Estimates from a network trained on simulations (not simulated directly):

When amorphous Mg57B43 oxynitride with 47% N is calculated with ML-r2SCAN with HSE06's shift (remark: a learned potential made the glass; this method failed a lab check), the predicted Tauc gap is 4.4 eV.
We ran ML-r2SCAN with HSE06's shift on hafnium titanium oxide glass (Hf0.58Ti0.42O2) (remark: a learned potential made the glass; this method failed a lab check) and found that its predicted Tauc gap is 4.2 eV.
When aluminum lanthanum titanium yttrium oxide glass (La/(Al+La+Ti+Y) = 0.28, Ti/(Al+La+Ti+Y) = 0.2, Y/(Al+La+Ti+Y) = 0.16) is calculated with ML-r2SCAN with HSE06's shift (remark: a learned potential made the glass; this method failed a lab check), the predicted Tauc gap is 4.7 eV.
When glassy Ta–Ge–As (80 at.% Ta, 7 at.% Ge and 13 at.% As) is calculated with ML-r2SCAN with HSE06's shift (remark: a learned potential made the glass; this method failed a lab check), the predicted Tauc gap is 2.8 eV.
We ran ML-r2SCAN with HSE06's shift on AlSiON glass (26.5 at.% Al, 11.9 at.% Si, 57.2 at.% O and 4.3 at.% N) (remark: a learned potential made the glass; this method failed a lab check) and found that its predicted Tauc gap is 5.7 eV.
When amorphous Si68B32 oxynitride with 5% N is calculated with ML-r2SCAN with HSE06's shift (remark: a learned potential made the glass; this method failed a lab check), the predicted Tauc gap is 7.1 eV.
We ran ML-r2SCAN with HSE06's shift on Ti–As–Se glass (49 at.% Ti, 20 at.% As and 31 at.% Se) (remark: a learned potential made the glass; this method failed a lab check) and found that its predicted Tauc gap is 2.3 eV.
We ran ML-r2SCAN with HSE06's shift on amorphous Si85Y15 oxynitride with 43% N (remark: a learned potential made the glass; this method failed a lab check) and found that its predicted Tauc gap is 4.9 eV.
We ran ML-r2SCAN with HSE06's shift on tellurium zirconium oxide glass (Te0.68Zr0.32O2) (remark: a learned potential made the glass; this method failed a lab check) and found that its predicted Tauc gap is 3.7 eV.
When boron silicon lithium oxide glass (Si/(B+Si+Li) = 0.19, Li/(B+Si+Li) = 0.13) is calculated with ML-r2SCAN with HSE06's shift (remark: a learned potential made the glass; this method failed a lab check), the predicted Tauc gap is 7.7 eV.
When SiCaON glass (37.6 at.% Si, 1.6 at.% Ca, 29.2 at.% O and 31.7 at.% N) is calculated with ML-r2SCAN with HSE06's shift (remark: a learned potential made the glass; this method failed a lab check), the predicted Tauc gap is 5.1 eV.
When amorphous Sr66Nb34 oxide is calculated with ML-r2SCAN with HSE06's shift (remark: a learned potential made the glass; this method failed a lab check), the predicted Tauc gap is 4.7 eV.
We ran ML-r2SCAN with HSE06's shift on hafnium zirconium germanium oxide glass (Hf0.62Zr0.29Ge0.09O2) (remark: a learned potential made the glass; this method failed a lab check) and found that its predicted Tauc gap is 5.3 eV.
We ran ML-r2SCAN with HSE06's shift on Ge–Te–S glass (9 at.% Ge, 42 at.% Te and 49 at.% S) (remark: a learned potential made the glass; this method failed a lab check) and found that its predicted Tauc gap is 0.9 eV.
When silicon bismuth calcium oxide glass (Bi/(Si+Bi+Ca) = 0.27, Ca/(Si+Bi+Ca) = 0.09) is calculated with ML-r2SCAN with HSE06's shift (remark: a learned potential made the glass; this method failed a lab check), the predicted Tauc gap is 4.5 eV.
We ran ML-r2SCAN with HSE06's shift on amorphous As12S34Te46Se8 (remark: a learned potential made the glass; this method failed a lab check) and found that its predicted Tauc gap is 0.8 eV.
We ran ML-r2SCAN with HSE06's shift on tantalum zirconium silicon oxide glass (Zr/(Ta+Zr+Si) = 0.21, Si/(Ta+Zr+Si) = 0.16) (remark: a learned potential made the glass; this method failed a lab check) and found that its predicted Tauc gap is 4.8 eV.
We ran ML-r2SCAN with HSE06's shift on tellurium titanium niobium bismuth oxide glass (Ti/(Te+Ti+Nb+Bi) = 0.34, Nb/(Te+Ti+Nb+Bi) = 0.16, Bi/(Te+Ti+Nb+Bi) = 0.06) (remark: a learned potential made the glass; this method failed a lab check) and found that its predicted Tauc gap is 3.7 eV.
When Ge–Sb–Te–Se glass (8 at.% Ge, 30 at.% Sb, 14 at.% Te and 48 at.% Se) is calculated with ML-r2SCAN with HSE06's shift (remark: a learned potential made the glass; this method failed a lab check), the predicted Tauc gap is 1.2 eV.
When Ga–Si–P–S glass (7 at.% Ga, 27 at.% Si, 23 at.% P and 43 at.% S) is calculated with ML-r2SCAN with HSE06's shift (remark: a learned potential made the glass; this method failed a lab check), the predicted Tauc gap is 2.1 eV.
We ran ML-r2SCAN with HSE06's shift on sodium tungsten oxide glass (W/(Na+W) = 0.26) (remark: a learned potential made the glass; this method failed a lab check) and found that its predicted Tauc gap is 4.5 eV.
We ran ML-r2SCAN with HSE06's shift on AlSiBON glass (25.3 at.% Al, 15.3 at.% Si, 3.1 at.% B, 23.1 at.% O and 33.3 at.% N) (remark: a learned potential made the glass; this method failed a lab check) and found that its predicted Tauc gap is 4.7 eV.
When BLaON glass (42 at.% B, 1.7 at.% La, 37.7 at.% O and 18.6 at.% N) is calculated with ML-r2SCAN with HSE06's shift (remark: a learned potential made the glass; this method failed a lab check), the predicted Tauc gap is 5.4 eV.
We ran ML-r2SCAN with HSE06's shift on Ge–Te–Se glass (12 at.% Ge, 52 at.% Te and 36 at.% Se) (remark: a learned potential made the glass; this method failed a lab check) and found that its predicted Tauc gap is 0.8 eV.
We ran ML-r2SCAN with HSE06's shift on amorphous Ti49P30Ta21 oxide (remark: a learned potential made the glass; this method failed a lab check) and found that its predicted Tauc gap is 4.2 eV.
We ran ML-r2SCAN with HSE06's shift on amorphous Si51Al33B16 oxide (remark: a learned potential made the glass; this method failed a lab check) and found that its predicted Tauc gap is 6.8 eV.
We ran ML-r2SCAN with HSE06's shift on amorphous B60Si26W14 oxide (remark: a learned potential made the glass; this method failed a lab check) and found that its predicted Tauc gap is 4.9 eV.
We ran ML-r2SCAN with HSE06's shift on tantalum tin aluminum oxide glass (Sn/(Ta+Sn+Al) = 0.23, Al/(Ta+Sn+Al) = 0.17) (remark: a learned potential made the glass; this method failed a lab check) and found that its predicted Tauc gap is 4.5 eV.
We ran ML-r2SCAN with HSE06's shift on aluminum niobium zirconium hafnium oxide glass (Nb/(Al+Nb+Zr+Hf) = 0.25, Zr/(Al+Nb+Zr+Hf) = 0.23, Hf/(Al+Nb+Zr+Hf) = 0.2) (remark: a learned potential made the glass; this method failed a lab check) and found that its predicted Tauc gap is 4.4 eV.
When Zn–As–Se glass (18 at.% Zn, 60 at.% As and 22 at.% Se) is calculated with ML-r2SCAN with HSE06's shift (remark: a learned potential made the glass; this method failed a lab check), the predicted Tauc gap is 1.1 eV.
We ran ML-r2SCAN with HSE06's shift on amorphous As29W23Si48 (remark: a learned potential made the glass; this method failed a lab check) and found that its predicted Tauc gap is 1.9 eV.
When In–Te–Se–S glass (37 at.% In, 33 at.% Te, 26 at.% Se and 4 at.% S) is calculated with ML-r2SCAN with HSE06's shift (remark: a learned potential made the glass; this method failed a lab check), the predicted Tauc gap is 1.0 eV.